Surrogate-model predictions

Within ML-predicted HSE06, the cadmium-scandium pair (Cd_Hf–Sc_Hf) in m-hafnium oxide (remark: shallow levels aren't counted) is found to have a (0/-) thermodynamic transition level above the valence band edge of 0.86 eV.